Within ML-r²SCAN, RbNa$_{3}$NbCdOF$_{9}$ [P1] is found to have a largest phonon DOS gap of 196 cm^-1.
Within ML-r²SCAN, K$_{7}$Ta(SeO$_{4}$)$_{6}$ [R$\bar{3}$] is found to have a highest infrared-active longitudinal optical mode frequency of 968 cm^-1.
Within ML-r²SCAN, Ac$_{15}$Y$_{5}$Cu$_{12}$O$_{4}$ [P6$_{3}$/mmc] is found to have a shear-wave speed c$_{s}$ of 1.69 km/s.
BiLaO$_{3}$ [P2$_{1}$/c] was studied in ML-r²SCAN shifted to the HSE06 gap+SOC, where its Abbe number V$_{d}$ equals 17.1.